Q: What does ML-RPBE give for TiVBr3(11-20) (R3c)?
A: The Cl adsorption energy (RPBE) is -1.49 eV.

Q: What does ML-RPBE give for Y2Ni3Al9(100) (C2/c)?
A: The H adsorption energy (RPBE) is -0.49 eV.

Q: What does an ML model of the study of adsorption in HSE06+D4 (starting from r2SCAN's structures) give for the (001) surface plane of LaYO2(O2) (Cm)?
A: The F adsorption energy (HSE06+D4) is 0.96 eV.

Task: estimate the ML-DFT-r2SCAN result for Ho2Ta2C3(001) (C2/m).
Answer: O adsorption energy (r2SCAN) -3.29 eV

Q: What does an ML model of the study of adsorption in HSE06+D4 (starting from r2SCAN's structures) give for the (100) surface of GaTi2SiN5 (C2221)?
A: The H adsorption energy (HSE06+D4) is -1.30 eV.

Task: estimate the ML-RPBE result for SrCaSiSe2S2(010) (Cc).
Answer: H adsorption energy (RPBE) 1.26 eV

Q: What does an ML model of the study of adsorption in HSE06+D4 (starting from r2SCAN+rVV10's structures) give for the (0001) surface of Ta16CuGe4N8Pd8 (P63/mmc)?
A: The energy of adsorption of CO from the D4-corrected HSE06 hybrid functional is -1.20 eV.

Task: estimate the ML-RPBE result for the (321) surface of K4MgU3O12 (Im-3m).
Answer: RPBE adsorption energy of OOH 3.96 eV

Task: estimate the ML-RPBE result for ScAsS3(100) (P21/m).
Answer: C adsorption energy (RPBE) 4.54 eV

Q: What does an ML model of the study of adsorption in HSE06 (starting from r2SCAN+rVV10's structures) give for CoRh5Se8(011) (P2/m)?
A: The HSE06 adsorption energy of O is 1.75 eV.

Task: estimate the ML-RPBE result for FePd4Al3(10-11) (R3).
Answer: RPBE adsorption energy of CO -1.08 eV

Task: estimate the ML-DFT-r2SCAN result for Th2Ru2In(001) (Immm).
Answer: O adsorption energy (r2SCAN) -2.48 eV